Approximate values from a learned model for real and hypothetical materials (not simulated directly):

With ML-r²SCAN, quasi-harmonic to first order, we obtain for GeNb3N4 (space group R-3m, No. 166) an average linear CTE at 300 K (r2SCAN) of 10.0 10⁻⁶/K.